All values below are estimates from a machine-learned model of what the named method would give, not calculations or measurements. Some random noise has been added.

Here the pair binding energy for neutral defects (energy cost of separating the pair) for a Sc–N defect pair (Sc_i–N_i) in rutile GeO2 (P4_2/mnm) is given by surrogate hybrid DFT (HSE06) as 3.9 eV.
Next is Ag(111)/Ti-terminated Ti5Si3(0001) (Mn5Si3 type) with O at a dose of 1.3e15 cm^-2 between film and substrate (remark: not checked against measurements), where surrogate DFT (r2SCAN) puts the relaxed work of separation (cost per unit area of detaching the film, with the impurity on the more favourable face) at 0.4 J/m².
Surrogate DFT (r2SCAN) puts the minimum segregation energy (interface minus semiconductor interior, at the most favourable site) for Bi on the Si sublattice at the junction of Ti (hcp) and SiGe(001) (remark: an idealized interface) at -0.7 eV.
[surrogate hybrid DFT (HSE06)] The binding energy (positive if they attract) (between neutral defects) for a defect pair of the Zr interstitial and As substituting for C in 3C-SiC (F4̄3m, cubic) is about 0.3 eV.
For a system consisting of a film of Pt(111) on YOF(0001) (rhombohedral oxyfluoride type) with H at an areal density of 8.1 nm^-2 at the interface (remark: this method failed a lab check: a work of adhesion's change between two substrates), the surrogate r²SCAN+rVV10 relaxed interfacial work of separation is about 0.4 J/m².
Surrogate DFT (r2SCAN) puts the best-site segregation energy (interface minus semiconductor interior) for the Mo (bcc)/Si(001) heterointerface hosting the Sc_i defect (remark: an idealized interface) at about -2.5 eV.
